Estimates, from a fitted model

# ML-estimated resistivity [μΩ cm]; ML-estimated compression modulus [gigapascals]; ML-estimated thermal conductivity [W/(m K)]; ML-estimated ΔH_f [eV/atom]
Zr5SiSn2C2, 38.4 140 23.1 -0.89
SmSb2Pd, 81 80 10.5 -0.92
LaCd3, 31.3 53 24.7 -0.34
NaAl0.99Ga0.01Si, 1905 42 4.18 -0.19
Ce11Pd4Pb9, 207 60 0.94 -0.78
LuCoFe11, 39.1 140 22.5 -0.05